- AcMoO₄ [P4/nbm]: ML-DFT-HSE06 electronic permittivity 4.23